Mg3Sc2Al2Sn (space group I4mm); ML-DFT (r2SCAN); elastic modulus c$_{13}$ 45 GPa
Zr$_6$C$_3$OSb$_2$ (space group C2/m, monoclinic); ML-DFT (r2SCAN); elastic modulus c$_{13}$ 107 GPa
PdScP (space group Pnma, orthorhombic); ML-DFT (r2SCAN); elastic modulus c$_{13}$ 86 GPa
Mg2HfRuZn4 (space group P4/mmm); ML-DFT (r2SCAN); elastic modulus c$_{13}$ 89 GPa
SrNb$_2$O$_{11}$P$_2$ (space group R$\bar{3}$c, rhombohedral); ML-DFT (r2SCAN); elastic modulus c$_{13}$ 51 GPa
Li3PSe4 (space group Pnma); ML-r²SCAN+rVV10; elastic modulus c$_{13}$ 19 GPa
SnHg$_2$Th (space group I4/mmm, tetragonal); ML-DFT (r2SCAN); elastic modulus c$_{13}$ 57 GPa
Bi$_2$Sn$_8$Te$_3$S$_{20}$ (space group Fmm2, orthorhombic); ML-r²SCAN+rVV10; elastic modulus c$_{13}$ 18 GPa
YGdO3 (space group R32); ML-DFT (r2SCAN); elastic modulus c$_{13}$ 94 GPa
Pt$_4$Co$_5$In$_2$Al$_7$Gd$_2$La (space group C2/m, monoclinic); ML-DFT (r2SCAN); elastic modulus c$_{13}$ 73 GPa
SnMgCaF$_6$ (space group P312, trigonal); ML-DFT (r2SCAN); elastic modulus c$_{13}$ 52 GPa
Fe$_{12}$In$_2$NbTi$_5$ (space group I4/mmm, tetragonal); ML-DFT (r2SCAN); elastic modulus c$_{13}$ 97 GPa
Zn$_6$Al$_5$Nb$_2$Mg$_5$ (space group Cmmm, orthorhombic); ML-DFT (r2SCAN); elastic modulus c$_{13}$ 50 GPa
CoTiSi (space group Pnma, orthorhombic); ML-DFT (r2SCAN); elastic modulus c$_{13}$ 112 GPa
Ce2Zn5Pb (space group Cmcm); ML-DFT (r2SCAN); elastic modulus c$_{13}$ 43 GPa
SnZrBe$_2$O$_6$ (space group R3, rhombohedral); ML-r²SCAN+U; elastic modulus c$_{13}$ 129 GPa